Estimates, from a fitted model

# ML-estimated mean atomic volume [Å³]; ML-estimated total thermal conductivity [W/m·K]; ML-estimated formation enthalpy [eV/atom]
Sc1.9Ti0.1C is 17.1 5.8 -0.66
KSrPSe4 is 30 0.97 -1.2
Si6H6BO4S is 15.0 2.93 -0.9
CsSnSbS4 is 30 0.68 -0.72
PdIrP (I41md) is 14.0 18.0 -0.55
CaPH4O5Cl is 11.3 1.30 -2.0
LiTlI2 is 34 0.369 -1.0
Sb4BaS7 is 26 0.78 -0.65
NaRhCO3F2 is 11.9 2.97 -1.7
Te2Se5 is 28 1.34 -0.02
Ni7Sc2B3 is 11.0 23.2 -0.55
Sr5Cu3O4F8 is 13.9 2.75 -3.0
Ba3Zn2V2H4CO14 is 12.4 1.23 -2.2
PrH3(SnO2)3 is 15.0 1.30 -1.7
HfNiHg2 is 17.8 17.6 -0.29
RbDySe2 is 30 2.15 -2.0
Ho9Mn4Ni9 is 18.7 11.8 -0.34
La2V2H2S4O17 is 12.3 1.96 -2.1
Yb4V7Al6 is 18.0 5.4 -0.24
Cs4GeTe4 is 46 0.51 -1.0
Ta2Pt3Pb2 is 18.8 6.1 -0.38
Ru2Pb3Br2O6 is 18.2 1.38 -1.2
MgH4F4S4N6 is 13.6 1.83 -0.55
InAsH5CO4F is 10.9 1.15 -1.1
BLi3BiO3 is 13.1 2.27 -2.0
CaCl (F-43m) is 26 36.3 -2.1
CrFeLa6O12Se4 is 16.8 1.97 -2.8
K2PrO3 (Cmmm) is 18.5 2.28 -2.5
CdYAgTe3 (Cmcm) is 30 0.73 -0.8
V3F2O7 is 12.4 2.83 -2.4
Rb5Ni6Sb10 is 29 12.2 -0.33
LiMo2O8Sc (P21/c) is 12.8 2.46 -2.5